According to ML-r2SCAN with HSE06 band edges, the TaMoN/4H-SiC(0001) interface (remark: this method failed a lab check) has an electron barrier of 1.16 eV.

At the ML-r2SCAN+rVV10 level, Nd₂Ti₃O₈Br₂ [Pbcn, orthorhombic] shows a hole mass of 2.33 m_e.

According to ML-r²SCAN, a RhAl electrode on a-Al₂O₃ (remark: a learned potential made the glass) has a unrelaxed work of separation of 1.65 J/m².

According to ML-HSE06, Cs₂(AsF₆)Br [C2/m, monoclinic] has an estimated band gap of 4.82 eV.